Within ML-r2SCAN with HSE06 band edges, the CaGe–AlGaSb2 (110) interface (remark: this method failed a lab check) is found to have an n-type SBH of 0.28 eV. rhombohedral Zn7Mo6O24 (R-3m, No. 166) was studied in ML-r2SCAN+U, where its estimated electronic band gap equals 1.20 eV.